Surrogate-model predictions.

compound & symmetry & theory & vibrational contribution to the free energy at 200 K [meV/atom] \\
\hline
La$_{3}$MoO$_{6}$ & R-3, #148 & ML-r2SCAN+U & 37.6 \\
Ta$_{3}$Ga$_{2}$N & P4$_{1}$32, #213 & ML-r2SCAN meta-GGA & 22.5 \\
Nd2MnZrS6 & P21/c & ML-r2SCAN meta-GGA & 13.0 \\
Bi$_{4}$Te$_{3}$Se$_{3}$ & Cm, #8 & ML-r2SCAN+rVV10 & -26.3 \\
YMg$_{2}$Ag$_{5}$ & Immm, #71 & ML-r2SCAN meta-GGA & -9.1 \\
La2O3 & P-3m1 & ML-r2SCAN+U & 30.0 \\
KNbS2 & P63/mmc & ML-r2SCAN meta-GGA & 28.2 \\
In$_{2}$Ag$_{2}$TeSe$_{3}$ & P-1, #2 & ML-r2SCAN+rVV10 & -19.7 \\
CrSnTaO$_{6}$ & P4$_{2}$nm, #102 & ML-r2SCAN+U & 64.4 \\
Ta$_{2}$Sn & I4/mcm, #140 & ML-r2SCAN meta-GGA & -2.0 \\
TlBa$_{2}$PuF$_{8}$ & I-4m2, #119 & ML-r2SCAN+U & 9.0 \\
La$_{3}$Bi$_{5}$O$_{12}$ & Ia-3d, #230 & ML-r2SCAN meta-GGA & 28.6 \\
InAl(BO$_{3}$)$_{2}$ & R-3, #148 & ML-r2SCAN meta-GGA & 101.1 \\
Cs$_{4}$UNiI$_{3}$Br$_{6}$ & P6$_{3}$/mmc, #194 & ML-r2SCAN+U+rVV10 & -36.4 \\
NaPt$_{2}$Se$_{3}$ & P-3m1, #164 & ML-r2SCAN meta-GGA & 0.4 \\
Sn$_{3}$GeSe$_{4}$S & P-1, #2 & ML-r2SCAN+rVV10 & -12.4 \\